Estimates, from a fitted model

For each compound: ML-estimated melting point [K]; ML-estimated heat of formation [eV/atom]; ML-estimated bulk modulus [GPa]; ML-estimated Debye temperature [K]; ML-estimated thermal conductivity [W/m·K]
Sc2B is 1758 -0.52 90 490 24.5
TiSi2Sn is 1272 -0.35 106 430 30.7
SrCdGeSe4 is 1166 -1.02 35.2 200 0.80
GaCuP2Se6 (P-31c) is 866 -0.32 34.2 180 2.05
K6Ge3CO11 is 1118 -2.06 41.8 320 1.26
K0.8Nd0.2B5.67 is 2274 -0.24 136 800 34.8
Zn3Bi2 is 727 -0.02 46.4 160 1.81
HgPd2Pt3Pb3Se12 is 995 -0.36 49.3 170 0.77
GeRu3 is 1875 -0.09 262 400 16.5
V6ZnCd6Se21S is 1085 -0.64 38.8 200 0.86
CdSeMoO6 is 958 -1.50 54 280 1.62
TbBiTe3 is 1302 -0.85 37.7 170 0.77
PGeSe3 is 782 -0.25 28.0 190 2.06
ClCs0.93K0.07 is 886 -2.30 17.9 170 0.69
VHO2 is 1503 -2.04 131 590 8.2
Ni3Al2Se2 (R-3m) is 1173 -0.58 89 300 11.0